Al2(HPS3)3 (P6_3/m), at T = 300 K by ML-DFT (r2SCAN) → κ_L (isotopically pure) 2.29 W/(m·K)
Al2GaP3 (R3m) by ML-r²SCAN+rVV10 (remark: without LO-TO splitting) → highest-frequency Γ mode without LO–TO splitting 457 cm^-1
Sr5GeP2 (P2_1/c) by ML-DFT (r2SCAN) → K_0 34.3 GPa
ZrCu2Zn(1 0 0) (Fm-3m) by ML-DFT (r2SCAN) → E_vac − E_F 4.35 eV
Ni3In2Si3O12 (Pnma) by ML-DFT-PBEsol → K_0 148 GPa
NbAl2C3 (P6_3/mmc) by ML-r²SCAN+rVV10 → shear modulus 131 GPa
TiCr2/F-terminated diamond(110) interface by ML-DFT (r2SCAN) → interface energy -3.23 J/m^2
MgAgInSn (Cm) by ML-DFT (r2SCAN) → K_0 54 GPa
I4/mcm SrS2(001) on I41/amd TaBO4(110) by ML-r²SCAN+rVV10 with HSE06 band edges → valence band step from TaBO4 to SrS2 3.41 eV
ZrVN2 (Cmmm) by ML-DFT (r2SCAN) → K_0 240 GPa
amorphous Ga24S76 by ML-r²SCAN+rVV10 (remark: a learned potential made the glass) → formation energy -0.31 eV atom⁻¹
FeRuTaO6 (P42nm), (110) surface, from the bulk band edges by ML-hybrid DFT (HSE06) → E_vac − E_VBM 7.37 eV
Sm5Ga2Sb(1 0 2) (I4/mcm) by ML-r²SCAN+rVV10 → E_vac − E_F 3.28 eV
Ru(10-11)–ML GaS interface by ML-r²SCAN+rVV10 with HSE06 band edges (remark: this method failed a lab check) → n-type Schottky barrier 0.87 eV
NbIr3 on N-terminated diamond(110) by ML-DFT (r2SCAN) → interface energy 5.07 J/m^2
SiC(110) (F-43m) on a SiO2(101) (P4_12_12) substrate by ML-r²SCAN+rVV10 (remark: this method failed a lab check) → work of separation per unit area 2.65 J/m^2